Machine-learning estimates, not calculations

Compound, Theory, Remark, Result
film of Ru(10-10) on RuAs2(001), ML-predicted r2SCAN+rVV10, this method failed a lab check: work of separation, interface separation energy 3.64 J/m^2
film of Th(111) on B13C2(0001), ML-predicted r2SCAN+rVV10, -, interface separation energy 4.04 J/m^2
Rh(111)/graphite-type C(0001), ML-predicted r2SCAN+rVV10, this method failed its lab check, work of interfacial separation per unit area 0.83 J/m^2
film of Zn(0001) on AlN(10-10), ML-predicted r2SCAN+rVV10, this method failed a lab check: work of separation, interface separation energy 1.45 J/m^2